Estimated by a model fitted to DFT

crystal, space group, system, method, remark, result
4H-SiC, -, Na in an interstitial position complexed with a S substitutional on C, surrogate HSE, -, binding energy (positive if they attract) (S_C(+2) + Na_i(+1) → S_C–Na_i(+3)) -0.91 eV
α-Al2O3, R-3c, Mo substitutional on Al complexed with a Li substitutional on Al, estimated HSE, shallow levels aren't counted, transition level above valence band (+3/+2) 0.12 eV